orthorhombic LiCuPdO4 (Imma), substitutional Fe impurity at the Li site (Fe(Li)) | an ML model of the study of a defect (r2SCAN, against HSE06's band edges) (remark: further charges may be stable) | defect's formation energy in mid-gap, under the growth that favours it: 0.91 eV